Predictions of a model fitted to DFT for known or invented materials.

According to ML-r2SCAN shifted to the HSE06 gap, CaGd2As2O7 in R32 has a refractive index at 589 nm (across c) of 1.93. At the ML-r2SCAN+rVV10 level, La7SbP5 in Cmcm shows a states at the Fermi level of 0.362 per eV per atom. According to ML-r2SCAN+rVV10 shifted to the HSE06 gap, Na2In2Te3O in C2 has a birefringence at 589 nm of 0.39. According to ML-r²SCAN, Ba2NiSbO6 in Fm-3m has a spin polarisation of current of 96 %. According to ML-r2SCAN+U shifted to the HSE06 gap, Fe3V(PO4)4 in Pm has an onset of direct absorption at 1 per μm of 2.72 eV. According to ML-r²SCAN, CsAlGeO4 in Pna21 has a widest phonon gap of 160 cm-1. According to ML-HSE06, Ac3NdIr4O14 in Fd-3m (remark: 4f levels left out) has an estimated band gap with spin-orbit coupling of 0.43 eV. According to ML-r²SCAN, Ga5Pt3O in P63/mcm has an interband ε2 (2 eV) of 14.3. According to ML-r²SCAN, CuClO3 in R-3c has an electron mass (along c) of 1.65 m_e. At the ML-r²SCAN level, K2BaPa2O7 in I4/mmm shows a Poisson ratio of 0.302. At the ML-r2SCAN and r2SCAN+rVV10 level, AcWO3(BiO3) in Cmce shows an ionic permittivity of 20.9. At the ML-r²SCAN level, SrGd2PtO5 in P4/mbm shows a largest spin moment within a sphere of 6.93 μB.